Machine-learning estimates for possibly hypothetical materials.

According to ML-r2SCAN with HSE06 band edges, YH2 on InGaP2(110) (remark: this method failed a lab check) has a ΦBn of 0.6 eV.
At the ML-r2SCAN with HSE06 band edges level, an YPt2 contact to Cd2SeTe(110) (remark: this method failed a lab check) shows a ΦBn of -0.2 eV.
At the ML-r2SCAN with HSE06 band edges level, a Rh2Si contact to β-Ga2O3(010) (remark: this method failed a lab check) shows a ΦBn of 0.7 eV.
According to ML-r2SCAN with HSE06 band edges, a Nb2Se3 contact to 3C-SiC(110) (remark: this method failed a lab check) has a ΦBn of 0.4 eV.
At the ML-r2SCAN with HSE06 band edges level, a TiIr3 contact to O-terminated diamond(001) (remark: this method failed a lab check) shows a ΦBn of 3.3 eV.
According to ML-r2SCAN with HSE06 band edges, Ag3In on 4H-SiC(000-1) (remark: this method failed a lab check) has a ΦBn of 2.8 eV.
At the ML-r2SCAN with HSE06 band edges level, a HfH2 contact to AlGaAs2(110) (remark: this method failed a lab check) shows a ΦBn of 0.7 eV.
At the ML-r2SCAN with HSE06 band edges level, a Pt2Ge contact to AlN(10-10) (remark: this method failed a lab check) shows a ΦBn of 2.9 eV.
At the ML-r2SCAN with HSE06 band edges level, Ti3Cu4 on 4H-SiC(000-1) (remark: this method failed a lab check) shows a ΦBn of 1.1 eV.
According to ML-r2SCAN with HSE06 band edges, Hf2Au on ZnO(10-10) (remark: this method failed a lab check) has a ΦBn of -0.3 eV.
At the ML-r2SCAN with HSE06 band edges level, a Nb3Pt contact to InP(001) (remark: this method failed a lab check) shows a ΦBn of 0.4 eV.
According to ML-r2SCAN with HSE06 band edges, a Mo3Os contact to F-terminated diamond(110) (remark: this method failed a lab check) has a ΦBn of 0.8 eV.